Machine-learning estimates, not calculations

{"formula": "ThOS(001)/Cu2HgSiTe4(001) stack", "xc": "surrogate r²SCAN+rVV10", "work of separation [J/m²]": 0.4}
{"formula": "CoPt(001)/Bi2Ir2O7(100) stack", "xc": "surrogate r²SCAN+rVV10", "work of separation [J/m²]": 2.18}